{"compound": "intermetallic LaMg3Ni2", "space_group": "C2/m", "method": "ML-r2SCAN meta-GGA", "reflection dip wavelength λ_dip [nm]": 489}
{"compound": "zirconium nickel selenide ZrNiSe4", "space_group": "P2/m", "method": "ML-r2SCAN+rVV10", "reflection dip wavelength λ_dip [nm]": 441}
{"compound": "cobalt manganese antimonide Co2MnSb", "space_group": "Fm-3m", "method": "ML-r2SCAN meta-GGA", "reflection dip wavelength λ_dip [nm]": 589}
{"compound": "As3Nd4O2Sr2", "space_group": "P4/mmm", "method": "ML-r2SCAN meta-GGA", "reflection dip wavelength λ_dip [nm]": 644}